| Compound | Space group | Case | Functional | Remark | Result |
|---|---|---|---|---|---|
| Cu2RbAsTe2Se2 | C2, #5 | H_i | an ML model of the study of a defect (r2SCAN, against HSE06's band edges) | further charges may be stable | mid-gap defect formation energy in the most favourable chemical-potential limit 1.39 eV |
| MgVSiO4 | Imma | O vacancy | ML-hybrid DFT (HSE06) | further charges may be stable | transition level ε(+1/0) measured from the VBM 1.38 eV |
| Si/Si0.75Ge0.25 on Ge(110) | - | - | ML-HSE06+SOC | this method failed a lab check | valence band step from the second layer to the first layer -0.12 eV |
| CuZnAl | Cmmm, #65 | - | ML-DFT (r2SCAN) | - | G-modulus 50 GPa |
| a-(SiO2)0.571(GeO2)0.37(B2O3)0.058 | - | - | ML-r2SCAN+rVV10 | a learned potential made the glass | energy of formation from the elements -2.48 eV per atom |
| Tl (0001) on top of HfO2 (001) (baddeleyite type) | - | - | ML-r2SCAN+rVV10 with HSE06 band edges | - | electron barrier height 1.36 eV |
| BeMg2Si3As6 | C2, #5 | - | ML-DFT (r2SCAN) | - | optical dielectric constant calculated with r2SCAN 9.3 |
| BeAl2Si3O10 | P-1 | - | ML-DFT (r2SCAN) | - | G-modulus 93 GPa |
| Y2GaFeMo2O12 | P-1, #2 | - | ML-r2SCANh | - | estimated Eg 3.21 eV |
| a-As3Te20Se77 (at.%) | - | - | ML-r2SCAN+rVV10 | a learned potential made the glass | energy of formation from the elements 0.10 eV per atom |
| KCa3Ti2Ta2O12 | P4/mmm | - | ML-DFT (r2SCAN) | - | bulk modulus B0 187 GPa |
| Cs2YScTe2Se2 | R3, #146 | - | ML-r2SCAN+rVV10 | - | hole effective mass 0.64 m_e |
| Ba6PtBi2 | Immm, #71 | (011) slab | ML-r2SCAN+rVV10 | - | E_vac − EF 2.49 eV |
| NaLiS | P4/nmm, #129 | (112) slab | ML-r2SCAN+rVV10 | - | ionization potential (IP) 4.56 eV |
| Ta27S50 | P1 | - | ML-hybrid DFT (HSE06) | - | estimated Eg 0.00 eV |
| In3AsP2 | Cc, #9 | Si_P | ML-r2SCAN+rVV10 with HSE06 band edges | further charges may be stable | transition level ε(0/-1) measured from the VBM 0.04 eV |